# Predictions of a model fitted to DFT for possibly hypothetical materials

* Br₄Cl₂Li₃Sc (space group P3m1): ML-r2SCAN+rVV10, averaged at 300 K average hole effective mass 1.71 mₑ
* NaO₆ReSi (space group P2₁), Pd on the Na site: ML-r2SCAN with HSE06 band edges (remark: further charges may be stable) (0/+) level relative to the valence band maximum 2.60 eV
* orthorhombic NiSi(111)/cubic BaO(100) interface: ML-r2SCAN+rVV10 (remark: this method failed a lab check) interfacial work of separation 1.51 J/m²
* O₅SSn₂ (space group P-42₁c), Sb on the Sn site, growth conditions most conducive to defect formation: ML-r2SCAN with HSE06 band edges (remark: further charges may be stable) energy of defect formation with the Fermi level at the gap centre 0.85 eV
* FeBO3 (space group C2/c): ML-r2SCAN+U (remark: without LO-TO splitting) highest Γ-point phonon frequency 1144 cm-1
* LuAsO4 (space group C2/c), O migration by the vacancy mechanism, charge: -2, path: the easiest: ML-HSE06 on a learned potential's paths diffusion energy barrier 0.71 eV
* amorphous 66BaO-17GeO₂-6.4In₂O₃-10.6SnO₂ (mol%): ML-r2SCAN+rVV10 (remark: a learned potential made the glass) Young's modulus E 49.1 GPa
* V2O3(SeO3)2 (space group P21/c), Cl on O's site: ML-DD-RSH-CAM (remark: further charges may be stable) (0/+) level relative to the valence band maximum 2.19 eV
* Bi₂S₂Se (space group C2/m), (100)-oriented surface: ML-r2SCAN+D4 IP 5.72 eV
* Al₀.₀₆₂₅Ga₀.₉₃₇₅As₀.₅₆₂₅Sb₀.₄₃₇₅–In₀.₃₇₅Ga₀.₆₂₅As₀.₄₃₇₅P₀.₅₆₂₅ heterointerface (substrate: Si₀.₂₅Ge₀.₇₅(110)): ML-HSE06 + spin-orbit coupling (remark: this method failed a lab check) ΔEc (In₀.₃₇₅Ga₀.₆₂₅As₀.₄₃₇₅P₀.₅₆₂₅ relative to Al₀.₀₆₂₅Ga₀.₉₃₇₅As₀.₅₆₂₅Sb₀.₄₃₇₅) 0.01 eV
* SrHf3N4 (space group P63/mmc): ML-r2SCAN, quasi-harmonic to first order average linear CTE at 300 K (r2SCAN) 7.4 10⁻⁶/K
* BCr₂Ge₉Sc₃ (space group P2/m), (101)-oriented surface: ML-r²SCAN energy of adsorption of H₂O (r²SCAN meta-GGA) -0.69 eV
* BeCd₄Se₅ (space group I-4), Li on the Cd site: ML-HSE06 (remark: further charges may be stable) (−/0) level relative to the valence band maximum 0.12 eV
* amorphous 55.7SiO₂-30.7ZnO-13.6Ga₂O₃ (mol%): ML-r2SCAN+rVV10 (remark: a learned potential made the glass) density (d) 3.52 g/cc
* P-6m2 WN(10-10) on Pm-3m CsPbBr3(100): ML-r2SCAN+rVV10 with HSE06 band edges (remark: this method failed a lab check) electron Schottky barrier 0.91 eV
* CHf₂Po (space group P6₃/mmc), (0001)-oriented surface: ML-PBEsol surface energy γ 0.67 J/m²
* Sn8Te7Se (space group Cmcm): ML-r2SCAN+rVV10 plasma energy 0.71 eV
* GaNi₉Zr₂ (space group P4/mmm): ML-r²SCAN estimated band gap 0.00 eV
* Fe₅Ge₇In₇Pt₇Si (space group Fdd2), (100)-oriented surface: ML-RPBE sulfur adsorption energy calculated with the RPBE functional -0.86 eV
* hexagonal Pt₂Ge(10-10)/cubic AlP(110) contact: ML-r2SCAN+rVV10 with HSE06 band edges (remark: this method failed a lab check) electron Schottky barrier 0.88 eV
* Mg7ZnTe8 (space group Imma), Te on Mg's site, in the growth that favours it most: ML-r2SCAN+rVV10 with HSE06 band edges (remark: further charges may be stable) energy of defect formation with the Fermi level at the gap centre 1.65 eV
* Cd₃Ga₃NbO₁₄Ti₂ (space group P321), (20-21)-oriented surface: ML-r²SCAN surface energy γ 1.07 J/m²
* cubic NaBr(100) grown on cubic Si(100), coincidence cell 4: ML-r2SCAN+rVV10 with HSE06 band edges ΔEv (NaBr relative to Si) -3.02 eV
* Ba4Mn3O10 (space group Cmce): ML-r2SCAN+U hole eff. mass 9.8 mₑ
* monolayer BiOCl on In(101): ML-r2SCAN+rVV10 unrelaxed work of separation W_sep 0.29 J/m²
* amorphous Ge₀.₅₆Y₀.₄₄O₀.₀₆N₁.₁₄₆: ML-r2SCAN+rVV10 (remark: a learned potential made the glass) density (d) 5.16 g/cc
* La₃O₇Pt (space group P4/nmm), (201)-oriented surface: ML-r²SCAN surface energy γ 0.86 J/m²
* bilayer TlC₃H₃O₃: ML-r2SCAN+rVV10 (remark: this method failed a lab check) work of adhesion 0.304 J/m²
* AgGe₈IrNi₂₀Te₆ (space group Cm): ML-r²SCAN ΔEf -0.20 eV per atom
* ordered Cu₂Hg₀.₆Zn₀.₄GeS₄ (space group P-1), (01-1)-oriented surface: ML-r²SCAN surface energy γ 0.42 J/m²
* Pnma TiB(210) on Cm InGa3N4(010) [wurtzite (11-20)]: ML-r2SCAN+rVV10 (remark: this method failed a lab check) interfacial work of separation 2.98 J/m²
* CaF₂Na₂O (space group I4/mmm): ML-HSE06 estimated band gap 4.25 eV